Y₄Ga₆Co₈Si₃Sn₃ (C2/m, monoclinic)
functional: ML-r²SCAN
electronic density of states at the Fermi level N(E_F): 0.448 per eV per atom